amorphous Se79Ge21 oxide / ML-r²SCAN with HSE06's shift (remark: a learned potential made the glass; this method failed a lab check) / predicted Tauc gap energy E_T 4.35 eV
Fr5AtBr4 in I4/m / ML-r²SCAN+rVV10 / predicted E_g 3.56 eV
Ag8Zn3In2 in P2/m, (112) surface / ML-r2SCAN / workfunction 4.38 eV
trigonal SSb₂Y₃ (011̄3) surface in P3̄m1 / ML-r²SCAN+rVV10 / workfunction 3.38 eV
P63/mmc BN(0001) on Fm-3m ZrO2(110) / ML-r²SCAN+rVV10 with HSE06 band edges / valence band offset E_v(film) − E_v(substrate) -0.12 eV
tetragonal AgAl₂MnPd₅Pt₄Zr₃ in P4̄m2 / ML-r2SCAN / shear modulus 49 GPa
non-crystalline Si₂₀.₃La₁₉.₅O₄₀.₉N₁₉.₃ / ML-r²SCAN+rVV10 (remark: a learned potential made the glass) / density 4.87 g/cc
non-crystalline S-P-Te (16 at.% P and 16 at.% Te, balance S) / ML-r²SCAN with HSE06's shift (remark: a learned potential made the glass; this method failed a lab check) / predicted Tauc gap energy E_T 1.48 eV
amorphous zirconia/Zn₃Ta interface, with 4.5 O/nm² at the interface / ML-r2SCAN (remark: a learned potential made the glass; this method failed a lab check) / effective work function 4.27 eV
cubic ordered Ge₀.₅Si₀.₅ in F4̄3m, Sb incorporated on the Ge sublattice, in the growth that favours it most / ML-r²SCAN with HSE06 band edges (remark: further charges may be stable) / E_form (E_F at midgap) 0.84 eV
trigonal GaSnTi₆ in P3m1 / ML-r2SCAN / predicted E_g 0.00 eV
non-crystalline Al-Ti-O (cation ratio Al:Ti = 89:11) / ML-r2SCAN (remark: a learned potential made the glass) / predicted electronic band gap taking tail states into account 3.18 eV